Formula; Symmetry; Theory; Energy of adsorption of CO (GGA-RPBE) [eV]
Pd3Os3Ir3Cu5Zn9(001) surface; P4/mmm, No. 123; ML-RPBE; -0.96